Estimated by a model fitted to DFT

- polar orthorhombic HfO2, nearest-neighbor pair of substitutional N on the O sublattice and a Cu_Hf substitution: surrogate HSE06 (remark: shallow levels aren't counted) ε(+1/0) referenced to the valence band edge 2.06 eV
- 4H-SiC, nearest-neighbor pair of interstitial chlorine and beryllium at a silicon site: estimated HSE06 (remark: shallow levels aren't counted) thermodynamic 0/-1 level above the valence band 0.81 eV
- zinc-blende InP, extra F atom between lattice sites directly beside In at a site normally held by P: ML-estimated HSE06 (remark: shallow levels aren't counted) +2/+1 level relative to the VBM 0.01 eV
- diamond cubic Si, Bi_Si-Ta_Si complex: estimated HSE06 (remark: shallow levels aren't counted) position of the +2/+1 level above the VBM 0.6 eV
- wurtzite GaN, complex of Fe on the Ga site and substitutional Hf on the Ga sublattice: ML-HSE06 (remark: shallow levels aren't counted) (+1/0) level measured from the valence band maximum 2.14 eV
- β-Ga2O3, Sc on the Ga sublattice as a nearest neighbour of Be substituting for Ga: ML-estimated HSE06 (remark: shallow levels aren't counted) transition level above valence band (+1/0) 0.61 eV
- h-BN (P63/mmc), C on B's site next to Si on B's site: surrogate HSE06 (remark: shallow levels aren't counted) +1/0 ionization level above the VBM 3.05 eV
- monoclinic ZrO2 (P21/c), Cu interstitial next to a Mn interstitial: estimated HSE06 (remark: shallow levels aren't counted) thermodynamic charge transition level (+3/+2) from the valence band 2.44 eV
- HfZrO4 (Pc), sulfur in place of one oxygen atom next to silicon at a hafnium site, an ordered alloy: ML-estimated HSE06 (remark: shallow levels aren't counted) location of ε(0/-1) above the valence band edge 5.5 eV
- α-Al2O3, interstitial chromium beside an aluminum atom at an interstitial site: surrogate HSE06 (remark: shallow levels aren't counted) 0/-1 thermodynamic level (from VBM) 7.7 eV
- wurtzite AlN, complex of O at a site normally held by N and substitutional Ba on the Al site at nearest-neighbour separation: ML-HSE06 (remark: shallow levels aren't counted) transition level above valence band (-1/-2) 5.55 eV
- cubic Sc2O3 (Ia-3), Mn_i interstitial beside zirconium substituting for scandium: estimated HSE06 (remark: shallow levels aren't counted) 0/-1 thermodynamic level (from VBM) 5.29 eV
- bixbyite In2O3 (Ia-3), Be on the In sublattice and the Be-on-In substitution on neighbouring sites: estimated HSE06 (remark: shallow levels aren't counted) position of the 0/-1 level above the VBM 1.7 eV
- cubic diamond (C), Cl_C-S_C complex: ML-HSE06 (remark: shallow levels aren't counted) transition level above valence band (+1/0) 2.57 eV
- rutile TiO2, As on O's site next to interstitial H: estimated HSE06 (remark: shallow levels aren't counted) transition level above valence band (+2/0) 1.94 eV
- α-quartz SiO2, Ca_Si-Na_i pair: ML-predicted HSE06 (remark: shallow levels aren't counted) transition level above valence band (0/-1) 2.22 eV
- hafnon, HfSiO4, complex of an interstitial H atom and Mg at a site normally held by Si at nearest-neighbour separation: ML-predicted HSE06 (remark: shallow levels aren't counted) +2/+1 thermodynamic level (from VBM) 0.36 eV
- rutile GeO2, nearest-neighbor pair of S substituting for O and As on the O site: ML-estimated HSE06 (remark: shallow levels aren't counted) energy of the +1/0 transition above the valence band top 2.11 eV
- zinc-blende SiGe (F-43m), extra F atom between lattice sites immediately neighbouring Pt on the Ge sublattice, an ordered alloy: ML-estimated HSE06 (remark: shallow levels aren't counted) +1/-1 ionization level above the VBM 0.36 eV
- cuprite (Cu2O), complex of Na occupying one Cu site and Cd occupying one Cu site at nearest-neighbour separation: surrogate HSE06 (remark: shallow levels aren't counted) position of the +1/0 level above the VBM 1.63 eV
- 2H-WS2 (P63/mmc), single Sn atom replacing W as a nearest neighbour of a single Re atom replacing W: ML-predicted HSE06 (remark: shallow levels aren't counted) 0/-1 level, VBM-referenced 0.11 eV
- zinc-blende GaSb (F-43m), complex of Cu substituting for Ga and a Te_Sb substitution: ML-estimated HSE06 (remark: shallow levels aren't counted) E(0/-1) − E_VBM 0.06 eV